Estimates, from a fitted model

compound | ML-estimated highest phonon frequency [meV]
Ga$_{1.15}$Fe$_{0.85}$O$_{3}$ is 88.9
DyTi2N2O2 is 90.9
CdMnO3 is 81.7
Mg$_{3}$Fe$_{2}$WO$_{9}$ (P6$_{3}$/mmc, no. 194) is 98.0
Sr$_{2.4}$Ba$_{0.6}$Fe$_{2}$O$_{5}$F$_{2}$ is 82.1
LiTbTe2 is 26.4
Se0.3Te0.7O2 is 102
Sr0.9Ba0.1O2 is 104
LiCoAs is 45.3
Ge$_{6}$KMnN$_{6}$Na$_{2}$ is 95.5
I$_{0.3}$Co$_{0.7}$O$_{2}$ is 97.5
Cs$_{4}$RbLiFe$_{2}$F$_{12}$ is 66.8
Ga$_{0.95}$In$_{0.05}$P is 46.7
Sr$_{2}$Fe$_{0.17}$Ni$_{0.83}$TeO$_{6}$ is 93.7
TlFeN$_{2}$ is 94.5
Na$_{2}$Ca$_{3}$FeO$_{8}$ is 89.8
SrMnH$_{9}$ is 262
CaTi4Ni3O12 (Im-3) is 95.8
SnMg (Cmcm) is 24.3
K$_{4}$BeCd$_{3}$Ge$_{3}$P$_{8}$ is 64.4
Ca$_{2}$As$_{2}$O$_{7}$ is 119
ScCo$_{2}$RuO$_{6}$ is 86.9
Li$_{4}$FeSbO$_{6}$ is 87.1
NaGaS$_{2}$ is 47.9